Machine-learning estimates, not calculations

Crystal & Method & Remark & Result \\
\hline
hexagonal Si3N4 (10-10) with a hexagonal ZrTe (10-10) overlayer & ML-r2SCAN+rVV10 & this method failed a lab check: work of separation & work of interfacial separation 0.62 J m⁻² \\
Fm-3m TaN(100) on Pm-3m TiRu(100) & ML-r2SCAN+rVV10 & - & work of interfacial separation 4.95 J m⁻² \\
Nb (110)/Sc-ended ScB2 (11−21) (aluminium diboride type) stack & ML-r2SCAN+rVV10 & this method has passed no lab check, and failed one on pairs that react & work of separation (WoS) 2.72 J m⁻² \\
P-3m1 SrMg2As2(0001) on I41/amd TiO2(112) & ML-r2SCAN+rVV10 & - & work of interfacial separation 0.77 J m⁻² \\
cubic CdS (110) with a cubic Mg2Sn (111) overlayer & ML-r2SCAN+rVV10 & - & work of interfacial separation 0.84 J m⁻² \\
P4/mbm RbAlF4(100) on F-43m InSb(100) & ML-r2SCAN+rVV10 & - & work of interfacial separation 0.4 J m⁻² \\
I4/mmm Ba3In2O6(001) on P42/ncm AuBr(001) & ML-r2SCAN+rVV10 & - & work of interfacial separation 0.3 J m⁻² \\
cubic Ge (100) with a cubic Sc3InN (100) overlayer & ML-r2SCAN+rVV10 & this method failed a lab check: work of separation & work of interfacial separation 2.22 J m⁻² \\